MoPd$_{5}$Ge (space group P4/mmm) by ML-r2SCAN meta-GGA -> ε$_{2}$^inter(0.5 eV) 48